Crystal; Method; Interfacial energy [J m⁻²]
HfB2–GaN(0001) interface; ML-r²SCAN; -0.03